# Values estimated by a neural network (not calculations)

Compound  Symmetry  System  Method  Defect formation enthalpy ΔH$_{f}$ [eV]
BaBiO$_{3}$  P2$_{1}$/m, #11  neutral O vacancy, O-rich  ML-r²SCAN+U  1.16
Mg2Ru5B4  Pbam  neutral B vacancy, B-rich  ML-r2SCAN meta-GGA  2.10
Lu$_{3}$Pd$_{4}$  R$\bar{3}$, #148  neutral Lu vacancy, Lu-rich  ML-r²SCAN+rVV10  3.21
Sr$_{3}$AlN$_{3}$  P6$_{3}$/m, #176  neutral Al vacancy, Al-rich  ML-r2SCAN meta-GGA  5.65
K$_{2}$Cd$_{2}$Te$_{3}$  C2/c, #15  neutral Te vacancy, Te-rich  ML-r²SCAN+rVV10  2.35
Sr2Eu2B2N  I41/amd  neutral N vacancy, N-rich  ML-r2SCAN meta-GGA  3.26
Ba$_{8}$HfCe$_{7}$O$_{24}$  I4mm, #107  neutral Hf vacancy, Hf-rich  ML-r2SCAN meta-GGA  15.01
BY2O6  P-421m  neutral O vacancy, O-rich  ML-r2SCAN meta-GGA  -0.40
FeAlV$_{2}$O$_{8}$  C2/m, #12  neutral O vacancy, O-rich  ML-r²SCAN+U  3.86
Sr2PtCu  P21/m  neutral Cu vacancy, Cu-rich  ML-r2SCAN meta-GGA  0.30
Zn2PdIr5Ni2  P4/mbm  neutral Ni vacancy, Ni-rich  ML-r2SCAN meta-GGA  1.32
CeMoO$_{4}$Cl  P2$_{1}$/c, #14  neutral O vacancy, O-rich  ML-r²SCAN+U  4.48
V2S5  Pmmn  neutral V vacancy, V-rich  ML-r2SCAN meta-GGA  4.70
Cr3Sn8Bi2Sb7  Fm-3m  neutral Cr vacancy, Cr-rich  ML-r2SCAN meta-GGA  1.05
TaWPt$_{2}$  P$\bar{6}$m2, #187  neutral Pt vacancy, Pt-rich  ML-r2SCAN meta-GGA  2.86
Si(CN$_{2}$)$_{2}$  P$\bar{4}$n2, #118  neutral N vacancy, N-rich  ML-r2SCAN meta-GGA  3.22
monoclinic TbTi3V3Ga2N12  C2  neutral missing N atom, nitrogen chemical potential at its upper limit  ML-r2SCAN meta-GGA  1.35
AgSbTeO6  P-31c  neutral O vacancy, O-rich  ML-r2SCAN meta-GGA  2.42
HfGe$_{2}$  P6$_{2}$22, #180  neutral Hf vacancy, Hf-rich  ML-r2SCAN meta-GGA  3.52
K3Ta2TlAg2S8  P21/c  neutral S vacancy, S-rich  ML-r²SCAN+rVV10  2.69
Nb$_{3}$Cu$_{2}$Pb$_{2}$  I4/mmm, #139  neutral Cu vacancy, Cu-rich  ML-r2SCAN meta-GGA  0.96
AgGaTeS  Cc, #9  neutral Ag vacancy, Ag-rich  ML-r²SCAN+rVV10  0.59
BeSiB$_{2}$As$_{4}$  I$\bar{4}$, #82  neutral Si vacancy, Si-rich  ML-r2SCAN meta-GGA  3.13
Cr$_{4}$As$_{3}$  Cm, #8  neutral As vacancy, As-rich  ML-r2SCAN meta-GGA  2.39
Ca$_{4}$Y$_{7}$HfZr$_{4}$AsSe$_{23}$  P1, #1  neutral Se vacancy, Se-rich  ML-r2SCAN meta-GGA  3.94
Sc$_{3}$MoN$_{4}$  P$\bar{1}$, #2  neutral Mo vacancy, Mo-rich  ML-r2SCAN meta-GGA  1.50
Cu$_{2}$HgGeTe$_{2}$S$_{2}$  Fmm2, #42  neutral S vacancy, S-rich  ML-r²SCAN+rVV10  1.64
WNb  I4$_{1}$md, #109  neutral Nb vacancy, Nb-rich  ML-r2SCAN meta-GGA  3.68
CaSnS2  P4/nmm  neutral S vacancy, S-rich  ML-HSE06+D3  3.02
Ti$_{2}$Re$_{7}$P$_{14}$  Ama2, #40  neutral P vacancy, P-rich  ML-r2SCAN meta-GGA  2.30
Co$_{5}$Ni$_{3}$Al$_{7}$Si  R3m, #160  neutral Co vacancy, Co-rich  ML-r2SCAN meta-GGA  0.32
WTh2  P63/mmc  neutral Th vacancy, Th-rich  ML-r²SCAN+rVV10  2.76